Estimated by a model fitted to DFT

CdTe (F-43m), -1 state of B in interstitial configuration, zinc-blende / estimated r2SCAN / activation energy for migration 0.75 eV
litharge-type SnO, +3 state of interstitially diffusing W / ML-predicted r2SCAN / long-range migration barrier 1.34 eV